Predictions of a model fitted to DFT for real and hypothetical materials (not first-principles results)

Formula & Method & Remark & Formation energy per atom [eV/atom] \\
\hline
a-Ge$_{0.44}$Se$_{0.29}$S$_{0.27}$ & ML-r²SCAN+rVV10 & a learned potential made the glass & -0.18 \\
amorphous silicon aluminum oxynitride (Al/(Si+Al) = 0.23, N/(N+O) = 0.64) & ML-r²SCAN+rVV10 & a learned potential made the glass & -1.73 \\